Surrogate-model predictions

1. P4/mmm FePd(101) on Fm-3m Pt(100): ML-predicted r²SCAN+rVV10 interface separation energy 4.2 J m-2
2. R32 Ni3S2(01-12) on Pm-3m HfIr3(100): ML-predicted r²SCAN+rVV10 interface separation energy 3.6 J m-2
3. La(001) on Mo-ended Mo3Si(001) (A15 structure): ML-predicted r²SCAN+rVV10 (remark: this method has passed no lab check, and failed one on pairs that react) work of interfacial separation per unit area 2.97 J m-2
4. Pm-3m YZn(111) on P63/mmc Zr3Al3C5(0001): ML-predicted r²SCAN+rVV10 interface separation energy 2.19 J m-2
5. cubic TiIr₃(110) with an A15 Nb₃Te(100) overlayer: ML-predicted r²SCAN+rVV10 interface separation energy 5.4 J m-2
6. tetragonal FePt(101) with a hexagonal ScTe(10-10) overlayer: ML-predicted r²SCAN+rVV10 interface separation energy 1.47 J m-2
7. cubic Ba₂MgWO₆(100) with a cubic Li₂S(110) overlayer: ML-predicted r²SCAN+rVV10 interface separation energy 0.85 J m-2
8. orthorhombic AgCu₂PS₄(010) with a bcc W(110) overlayer: ML-predicted r²SCAN+rVV10 (remark: this method failed a lab check: work of separation) interface separation energy 2.45 J m-2
9. tetragonal ZrO₂(101) with a hexagonal Ti₅Si₃(0001) overlayer: ML-predicted r²SCAN+rVV10 (remark: this method failed a lab check: work of separation) interface separation energy 1.99 J m-2
10. R-3m PtCoO2(0001) on P63/mmc Tm(10-11): ML-predicted r²SCAN+rVV10 interface separation energy 6.47 J m-2
11. cubic GaSb(111)B with a trigonal SrGeTeO₆(11-22) overlayer: ML-predicted r²SCAN+rVV10 interface separation energy 1.29 J m-2
12. δ-Ni₂Si(101) with a tetragonal TiAl(001) overlayer: ML-predicted r²SCAN+rVV10 interface separation energy 4.57 J m-2
13. orthorhombic Pd₃B(001) with a hexagonal Ti₂AlC(0001) overlayer: ML-predicted r²SCAN+rVV10 interface separation energy 4.39 J m-2
14. AgMg(110) on SrO-ended SrTiO3(001) (cubic perovskite structure): ML-predicted r²SCAN+rVV10 (remark: this method failed a lab check: a work of adhesion's change between two substrates) work of interfacial separation per unit area 0.79 J m-2
15. P63/mmc Sr(0001) on C2/m Ta2Te3(20-1): ML-predicted r²SCAN+rVV10 interface separation energy 1.35 J m-2
16. hexagonal LaCu₂(10-11) with a Td-WTe₂(001) overlayer: ML-predicted r²SCAN+rVV10 interface separation energy 1.12 J m-2
17. hexagonal K₃Sb(0001) with a cubic YPd₃(111) overlayer: ML-predicted r²SCAN+rVV10 (remark: this method failed a lab check: work of separation) interface separation energy 1.15 J m-2
18. P6/mmm LaGa2(10-11) on Pm-3n Mo3Si(110): ML-predicted r²SCAN+rVV10 interface separation energy 3.37 J m-2
19. cubic C(111) with a tetragonal BaSe₃(100) overlayer: ML-predicted r²SCAN+rVV10 interface separation energy 1.42 J m-2
20. TiO₂(101) [I4₁/amd] with a hexagonal ScB₂(11-20) overlayer: ML-predicted r²SCAN+rVV10 (remark: this method failed a lab check: work of separation) interface separation energy 2.44 J m-2
21. monoclinic As₂S₃(010) with an orthorhombic Cu₃Sn(021) overlayer: ML-predicted r²SCAN+rVV10 (remark: this method failed a lab check: work of separation) interface separation energy 0.68 J m-2
22. orthorhombic ZrGeTe₄(010) with a tetragonal Sr₂TiO₄(001) overlayer: ML-predicted r²SCAN+rVV10 interface separation energy 0.32 J m-2
23. fcc Co(100) with a cubic Mo₃Si(100) overlayer: ML-predicted r²SCAN+rVV10 interface separation energy 4.85 J m-2
24. P63/mmc Be(10-11) on P-3m1 SrMg2As2(10-11): ML-predicted r²SCAN+rVV10 (remark: this method failed a lab check: work of separation) interface separation energy 0.95 J m-2